Machine-learning estimates, not calculations

{"compound": "Fm-3m NdS(100) on P63/mmc CuScO2(11-22)", "method": "surrogate r2SCAN+rVV10", "remark": "this method failed a lab check: work of separation", "work of separation [J/m²]": 1.74}
{"compound": "orthorhombic ScSi(001)/orthorhombic Ru4Si3(001)", "method": "surrogate r2SCAN+rVV10", "work of separation [J/m²]": 3.16}
{"compound": "CoAl(110)/CrB-type TaB(101) stack", "method": "surrogate r2SCAN+rVV10", "remark": "this method has passed no lab check, and failed one on pairs that react", "work of separation [J/m²]": 3.86}
{"compound": "hexagonal Ta2GaC(0001)/cubic LuS(100)", "method": "surrogate r2SCAN+rVV10", "work of separation [J/m²]": 2.47}
{"compound": "Ce(001)/litharge-type SnO(001) stack", "method": "surrogate r2SCAN+rVV10", "remark": "this method failed a lab check: a work of adhesion's change between two substrates", "work of separation [J/m²]": 0.92}
{"compound": "Fm-3m Ir(110) on P63/mmc Os(0001)", "method": "surrogate r2SCAN+rVV10", "work of separation [J/m²]": 5.57}
{"compound": "Ba(110)/Ta-ended TaN(0001) (tungsten carbide type) stack", "method": "surrogate r2SCAN+rVV10", "remark": "this method has passed no lab check, and failed one on pairs that react", "work of separation [J/m²]": 2.17}
{"compound": "β-Co(110)/orthorhombic Ag2BaSnSe4(001)", "method": "surrogate r2SCAN+rVV10", "remark": "this method failed a lab check: work of separation", "work of separation [J/m²]": 1.96}
{"compound": "hexagonal close-packed Lu(0001)/rhombohedral KBrO3(11-20)", "method": "surrogate r2SCAN+rVV10", "remark": "this method failed a lab check: work of separation", "work of separation [J/m²]": 8.55}
{"compound": "P4/mmm CoPt(100) on R-3 CaPtF6(01-12)", "method": "surrogate r2SCAN+rVV10", "remark": "this method failed a lab check: work of separation", "work of separation [J/m²]": 1.48}
{"compound": "body-centered cubic W(110)/cubic ErSb(100)", "method": "surrogate r2SCAN+rVV10", "work of separation [J/m²]": 2.61}
{"compound": "delafossite PtCoO2(01-12)/monoclinic TiO(201)", "method": "surrogate r2SCAN+rVV10", "work of separation [J/m²]": 2.98}